Rough figures, taken from calculations and perturbed at random

## monoclinic ordered Hf0.5Zr0.5O2 (space group Pc), fluorine substitutional on oxygen next to a tungsten substitutional on hafnium (F_{O}–W_{Hf}), compositionally ordered alloy
approximate HSE06 hybrid DFT results
(0/−) charge transition level above the VBM: 4.55 eV

## monoclinic ZrO2 (space group P21/c), F on O's site next to interstitial H
approximate HSE06 hybrid DFT results
(2+/0) charge transition level above the VBM: 3.64 eV

## SiC (space group F-43m), Zr migration by the interstitial mechanism, 3C, charge +2
approximate HSE06 hybrid DFT results
remark: If the spin changes on the way, to 2 unpaired electrons, the barrier in r2SCAN could be as low as 1.84 eV
migration barrier for 3D diffusion: 1.76 eV

## Si-I, substitutional carbon dopant next to a substitutional antimony dopant (C_{Si}–Sb_{Si})
approximate HSE06 hybrid DFT results
complex binding energy for (C_{Si}-Sb_{Si})^{+} formed from C_{Si}^{0} + Sb_{Si}^{+} (positive if bound): 0.01 eV

## hexagonal La2O3, germanium substitutional on lanthanum next to the oxygen self-interstitial (Ge_{La}–O_{i})
approximate HSE06 hybrid DFT results
(3+/2+) charge transition level below the CBM: 4.64 eV

## α-GaN, arsenic substitutional on nitrogen next to a lithium substitutional on gallium (As_{N}–Li_{Ga})
approximate HSE06 hybrid DFT results
remark: As_N–Li_Ga can rearrange into a lower defect
(−/2−) charge transition level below the CBM: 1.44 eV

## monoclinic HfO2, tin substitutional on hafnium next to a strontium substitutional on hafnium (Sn_{Hf}–Sr_{Hf})
approximate HSE06 hybrid DFT results
remark: some electrons of Sn_Hf–Sr_Hf(-4) may be the host's own
(2−/4−) charge transition level above the VBM: 4.96 eV

## wurtzite AlN, gallium substitutional on aluminum next to an aluminum monovacancy (Ga_{Al}–V_{Al})
approximate HSE06 hybrid DFT results
remark: Ga_Al–v_Al can rearrange into a lower defect
(+/0) charge transition level above the VBM: 1.42 eV